Predictions of a model fitted to DFT for possibly hypothetical materials (not first-principles results).

Mg2Ni3O8 in C2/m, monoclinic, at 300 K
functional: ML-r2SCAN+U
isotopically pure lattice thermal conductivity: 27.4 W/(m K)

SrCu3SiSnP2N7 in P2_1, monoclinic, temperature: 300
functional: ML-r2SCAN
mean lattice thermal conductivity with one isotope of each element at 300 K by the Boltzmann equation in r2SCAN: 2.85 W/(m K)

RbK2LiPb4 in P3m1, trigonal, temperature: 300
functional: ML-r2SCAN
mean lattice thermal conductivity with one isotope of each element at 300 K by the Boltzmann equation in r2SCAN: 0.48 W/(m K)

NaCd2InS4 in C2/c, monoclinic, at 300 K
functional: ML-r2SCAN
isotopically pure lattice thermal conductivity: 1.81 W/(m K)